Surrogate-model predictions for known or invented materials (not first-principles results):

Calculations on AsN2F5 (space group Immm, orthorhombic) with ML-r2SCAN+U+rVV10 yield an effective mass (holes) of 8.8 m0. With ML-r2SCAN+rVV10, we obtain for the (110) surface plane of BaAl2Se4 (space group Fddd, orthorhombic) a surface formation energy of 0.53 J/m^2.